crystal & space group & system & functional & remark & result \\
\hline
amorphous SiO2/HfO2 with a mixed-oxide dipole layer (50% Ga, 50% In, 10.9×10¹⁴ cations/cm²) & - & - & ML-r²SCAN & a learned potential made the glass; this method failed a lab check; the HfO2 is largely crystalline & threshold shift -0.037 V \\
VPd3 on a zinc oxide (10-10) substrate & - & - & ML-r2SCAN with HSE06 band edges & this method failed a lab check & electron barrier -0.13 eV \\
β-Al0.75In0.5Ga0.75O3/β-Al0.75In0.25GaO3 heterojunction (substrate: β-Al0.5Ga1.5O3(010)) & - & - & an ML model of a dielectric-dependent hybrid with spin–orbit coupling & this method failed a lab check & electron barrier from the first layer into the second 0.61 eV \\
amorphous Sb62Si16Te22 & - & - & ML-r2SCAN with HSE06's shift & a learned potential made the glass; this method failed a lab check & estimated Tauc gap 0.28 eV \\
Te0.39Sb0.25As0.2Se0.16 glass & - & - & ML-HSE06 & a learned potential made the glass & estimated gap without tail states 1.39 eV \\
Ca6PdBi2 & P-62m & - & ML-r2SCAN+rVV10 & - & estimated band gap 0.00 eV \\
Y2MgPt4Al3 & #115 & - & ML-r²SCAN & - & shear modulus 26.5 GPa \\
I41md TaAs(001) on Fm-3m CaSe(100) & - & - & ML-r2SCAN+rVV10 with HSE06 band edges & this method failed a lab check & electron barrier 0.35 eV \\
yttrium oxide (110)/Cu3VS4(110) heterojunction & - & - & ML-r2SCAN+rVV10 with HSE06 band edges & - & valence offset (film less substrate) -1.82 eV \\
Pm-3m PrMg(110) on P42/mnm SnO2(101) & - & - & ML-r2SCAN+rVV10 with HSE06 band edges & this method failed a lab check; 4f levels left out & electron barrier -0.51 eV \\
Gd2Nb6Te4As3S9 & #166 & - & ML-HSE06 & - & estimated band gap 0.00 eV \\
ordered Hg0.25Zn0.75O & #31 & point defect In_Hg & an ML model of the study of a defect (r2SCAN, against HSE06's band edges) & further charges may be stable & defect's formation energy in mid-gap, under the growth that favours it -0.73 eV \\
Sc2Cu7NiPd12Pt2 & #157 & - & ML-r2SCAN, from the Fermi surface & - & mean plasma frequency 3.50 eV \\
monolayer gallium selenide in contact with nickel monoaluminide (110) & - & - & ML-r2SCAN+rVV10 & - & unrelaxed work of separation 0.32 J/m² \\
(0001) Ge2CuZn3 surface & #194 & - & ML-r²SCAN & - & surface energy 0.63 J/m2 \\
BiRuF7 & P-1 & - & ML-r2SCAN+rVV10 & - & estimated band gap 0.75 eV \\